# Properties predicted by machine learning for materials that may not exist

| Formula | Space group | Case | Functional | Migration barrier Em [eV] |
|---|---|---|---|---|
| GaAlN2 | P3m1 | Al migration by the vacancy mechanism, charge: 3, path: the easiest | ML-r²SCAN on a learned potential's paths | 2.37 |
| monoclinic Zn₅InGaO₈ | P2₁/m, No. 11 | O diffusion via vacancies, ion charge: 2, path: the easiest | ML-HSE06 on a learned potential's paths | 1.30 |